According to ML-r²SCAN+rVV10, AgBiS in Pnma (remark: without LO-TO splitting) has a highest Γ-point phonon frequency of 294 cm^-1. According to ML-DD-RSH-CAM, a strontium-on-boron antisite in Ba$_2$Sr$_2$LiB$_3$N$_6$ in P$\bar{1}$ (remark: further charges may be stable) has a charge-state transition level (0/1-) referenced to the VBM of 2.14 eV. According to ML-r²SCAN, NaZrCuAsO$_6$ in P$\bar{1}$ (T/K = 300) has a lattice thermal conductivity without isotope scattering of 2.28 W/m-K. At the ML-r²SCAN level, amorphous Si$_{0.6}$Mg$_{0.35}$Ta$_{0.05}$O$_{1.68}$ (remark: a learned potential made the glass) shows a predicted E$_g$ (with band tails) of 4.26 eV.